Estimated by a model fitted to DFT

* VRh3(110) on a BaSb2O6(10-11) substrate: estimated r2SCAN+rVV10 (remark: this method failed a lab check: work of separation) W_sep 2.69 J/m2
* Pt(100) on a cubic GaN(100) substrate: estimated r2SCAN+rVV10 (remark: this method failed a lab check: work of separation) W_sep 4.38 J/m2
* Pm-3m TiRu(110) on P-3m1 BaMg2Sb2(10-11): estimated r2SCAN+rVV10 (remark: this method failed a lab check: work of separation) W_sep 1.64 J/m2
* Al(100) on an YIr2(111) substrate: estimated r2SCAN+rVV10 W_sep 3.94 J/m2